ML-r2SCAN predicts that Ag2 Si1 Te3 [P21/c] (remark: without LO-TO splitting) has an ω_max(Γ) of 379 cm-1.